compound & space group & method & estimated bandgap energy [eV] \\
\hline
BaSrSiSCl2 & Cmmm & ML-HSE06 & 0.58 \\
AgAs$_{2}$RhS$_{2}$Se$_{3}$ & P$\bar{1}$ & ML-HSE06 & 1.14 \\
AuO$_{4}$TiZn$_{2}$ & Cmce & ML-HSE06 & 0.84 \\
Sr2O(O3) & P42 & ML-G0W0 with spin-orbit coupling & 6.34 \\